A fitted model's guesses for possibly hypothetical materials (not calculations):

Calculations on K6NaCa2BiAs2 in #42 with ML-r²SCAN+rVV10 yield a hole mass of 3.2 m₀.